Properties predicted by machine learning (not simulated directly)

Cs5LiH2Br3F in P21/m | ML-r²SCAN+rVV10 | hole effective mass 10.0 m_e